A fitted model's guesses for possibly hypothetical materials

We ran ML-HSE06 hybrid DFT on LiBOS (P-1, #2) and found that its predicted band gap Eg is 4.5 eV.
We ran ML-HSE06 hybrid DFT on Zr4CuLi3Sb4 (I-4c2) and found that its predicted band gap Eg is 0.0 eV.